Output of a DFT surrogate for materials that may not exist (not calculations):

crystal & space group & system & theory & remark & result \\
\hline
radium titanium tungsten selenide (RaTiWSe$_6$) & Pnma, no. 62 & - & ML-r2SCAN & - & predicted bandgap 0.4 eV \\
Nb$_3$Au$_2$/GaN(0001) stack & - & - & ML-r2SCAN with HSE06 band edges & this method failed a lab check & electron barrier height 0.6 eV \\
Cs3ZrBe2BiO8 & P21/m & temperature: 300 & ML-r2SCAN & - & r2SCAN-BTE orientationally averaged lattice thermal conductivity at 300 K in the isotopically pure limit 1.8 W m⁻¹ K⁻¹ \\
U$_2$O$_2$(TaO$_4$)(Ta$_2$O$_7$) & P$\bar{1}$, no. 2 & - & ML-r2SCAN+U & - & predicted bandgap 1.4 eV \\
stannite Ag$_2$CdSnS$_4$ & - & antimony-for-tin substitution & ML-r2SCAN+rVV10 with HSE06 band edges & further charges may be stable & ε(+/0) − E$_v$ 1.0 eV \\
monolayer MoSSe (S side down) on Ti3C2Cl2 & - & - & ML-r2SCAN+rVV10 & - & work per unit area to rigidly separate the interface 0.3 J/m² \\
C$_9$H$_8$ClNO$_3$ & C2, no. 5 & - & ML-r2SCAN+rVV10 & - & shear modulus of elasticity 6 GPa \\
amorphous C47H22Si31 at 1.862 g/cm³ & - & - & ML-r2SCAN+rVV10 & a learned potential made the glass & formation energy 0.2 eV per atom \\
sodium silver neptunium telluride (Na$_2$Ag$_2$NpTe$_4$) & C2/m, no. 12 & - & ML-HSE06 & - & predicted bandgap 0.7 eV \\
francium bismuth iodide (FrBiI$_{14}$) & P1, no. 1 & - & ML-r2SCAN+rVV10 & - & effective mass (holes) 2.3 mₑ \\
Li$_2$Zn$_3$B$_8$Te$_4$O$_{13}$ & P$\bar{1}$, no. 2 & - & ML-r2SCAN & - & shear modulus of elasticity 22 GPa \\
junction between Zn$_{0.6875}$Mg$_{0.3125}$Se$_{0.8125}$Te$_{0.1875}$ and In$_{0.125}$Al$_{0.6875}$Ga$_{0.1875}$As$_{0.5625}$Sb$_{0.4375}$ on InP(110) & - & - & ML-HSE06 + spin-orbit coupling & this method failed a lab check & E$_v$(Zn$_{0.6875}$Mg$_{0.3125}$Se$_{0.8125}$Te$_{0.1875}$) - E$_v$(In$_{0.125}$Al$_{0.6875}$Ga$_{0.1875}$As$_{0.5625}$Sb$_{0.4375}$) -1.1 eV \\
body-centered tetragonal In & - & dilute solid solution of phosphorus & ML-r2SCAN & - & dissolution energy from the elemental solute 0.9 eV \\
CaAl$_2$/Ge(111) stack & - & - & ML-r2SCAN & - & interfacial energy 0.1 J/m² \\
intermetallic La$_8$Be$_3$Co$_2$Ni$_2$ & Cm, no. 8 & - & ML-PBEsol & - & shear modulus of elasticity 12 GPa \\
magnesium manganese indium telluride (MgMnIn$_4$Te$_8$) & Cm, no. 8 & - & ML-r2SCAN+rVV10 and PBEsol+U & - & ε(0) 12 \\
(102) HgAl$_4$SiAs$_6$ surface & I$\bar{4}$2d, no. 122 & - & ML-r2SCAN & - & surface energy σ 0.7 J/m² \\
Sr$_2$ZnSi$_4$GeO$_2$ & R$\bar{3}$m, no. 166 & - & ML-r2SCAN & - & shear modulus of elasticity 57 GPa \\
Ca3Ni4As4 & Pmmm & - & ML-r2SCAN & - & formation energy -0.8 eV per atom \\
monolayer HfS$_2$ supported on AuIn$_2$(111) & - & - & ML-r2SCAN+rVV10 with HSE06 band edges & this method failed a lab check & electron barrier height 0.3 eV \\
(001) Mo$_2$TeO$_6$ surface & P4$_2$/mnm, no. 136 & from the bulk band edges & ML-HSE06 & - & IP 4.8 eV \\
thallium bismuth scandium selenide (Tl$_3$BiSc$_2$Se$_6$) & C2/m, no. 12 & - & ML-r2SCAN+rVV10 & - & effective mass (holes) 0.30 mₑ \\
intermetallic Ir$_2$TiSn & I4/mmm, no. 139 & - & ML-r2SCAN & - & shear modulus of elasticity 96 GPa \\
monoclinic BiVO$_4$(010)/hexagonal C(0001) stack & - & - & ML-r2SCAN+rVV10 & this method failed a lab check & interfacial work of separation 0.3 J/m² \\